{"compound": "Ti2Ir9Zn", "space_group": "#123", "method": "ML-DFT (r2SCAN)", "absorptance averaged over the solar spectrum in the opaque limit [%]": 34}
{"compound": "Ba8Ca7LaSn6", "space_group": "#38", "method": "ML-DFT (r2SCAN)", "absorptance averaged over the solar spectrum in the opaque limit [%]": 55}
{"compound": "Ga4Fe9Ge2Ir9", "space_group": "#111", "method": "ML-DFT (r2SCAN)", "absorptance averaged over the solar spectrum in the opaque limit [%]": 45}
{"compound": "ScRhPdCu", "space_group": "Pmmm", "method": "ML-DFT (r2SCAN)", "absorptance averaged over the solar spectrum in the opaque limit [%]": 44}
{"compound": "Ba2GaPd3", "space_group": "Fmmm", "method": "ML-DFT (r2SCAN)", "absorptance averaged over the solar spectrum in the opaque limit [%]": 50}
{"compound": "La2CrCu3Ge4", "space_group": "#115", "method": "ML-DFT (r2SCAN)", "absorptance averaged over the solar spectrum in the opaque limit [%]": 45}
{"compound": "Ca2Au3Ga2", "space_group": "#63", "method": "ML-DFT (r2SCAN)", "absorptance averaged over the solar spectrum in the opaque limit [%]": 36}
{"compound": "Ca4Sn2Sb5", "space_group": "#10", "method": "ML-r2SCAN+rVV10", "absorptance averaged over the solar spectrum in the opaque limit [%]": 41}
{"compound": "NiSi2Sb", "space_group": "#12", "method": "ML-r2SCAN+rVV10", "absorptance averaged over the solar spectrum in the opaque limit [%]": 43}
{"compound": "Sc6MnZr2", "space_group": "#189", "method": "ML-DFT (r2SCAN)", "absorptance averaged over the solar spectrum in the opaque limit [%]": 43}
{"compound": "AuZrNi2", "space_group": "#123", "method": "ML-DFT (r2SCAN)", "absorptance averaged over the solar spectrum in the opaque limit [%]": 44}
{"compound": "Hf3In2Ga", "space_group": "#57", "method": "ML-DFT (r2SCAN)", "absorptance averaged over the solar spectrum in the opaque limit [%]": 45}
{"compound": "La5CoAu2", "space_group": "#65", "method": "ML-DFT (r2SCAN)", "absorptance averaged over the solar spectrum in the opaque limit [%]": 37}
{"compound": "La3Cu2Mg7", "space_group": "#65", "method": "ML-DFT (r2SCAN)", "absorptance averaged over the solar spectrum in the opaque limit [%]": 33}
{"compound": "Ba4Sc6W10C15", "space_group": "#12", "method": "ML-DFT (r2SCAN)", "absorptance averaged over the solar spectrum in the opaque limit [%]": 54}
{"compound": "Ba3Ga2Ge2", "space_group": "#71", "method": "ML-DFT (r2SCAN)", "absorptance averaged over the solar spectrum in the opaque limit [%]": 58}
{"compound": "Ba3Ra6Si3Sn3O5", "space_group": "P4/mmm", "method": "ML-r2SCAN+rVV10", "absorptance averaged over the solar spectrum in the opaque limit [%]": 66}
{"compound": "PtGeAs", "space_group": "#31", "method": "ML-DFT (r2SCAN)", "absorptance averaged over the solar spectrum in the opaque limit [%]": 52}
{"compound": "Sn3PTe2", "space_group": "#139", "method": "ML-r2SCAN+rVV10", "absorptance averaged over the solar spectrum in the opaque limit [%]": 33}
{"compound": "Pd3Mo3Al2", "space_group": "#155", "method": "ML-DFT (r2SCAN)", "absorptance averaged over the solar spectrum in the opaque limit [%]": 39}
{"compound": "Y3MgPd8", "space_group": "#160", "method": "ML-DFT (r2SCAN)", "absorptance averaged over the solar spectrum in the opaque limit [%]": 39}
{"compound": "Ti6NbSb6PPd", "space_group": "#134", "method": "ML-DFT (r2SCAN)", "absorptance averaged over the solar spectrum in the opaque limit [%]": 45}
{"compound": "La6Cr4Cu3As6", "space_group": "#71", "method": "ML-r2SCAN+rVV10", "absorptance averaged over the solar spectrum in the opaque limit [%]": 57}
{"compound": "NbZn4", "space_group": "#74", "method": "ML-DFT (r2SCAN)", "absorptance averaged over the solar spectrum in the opaque limit [%]": 48}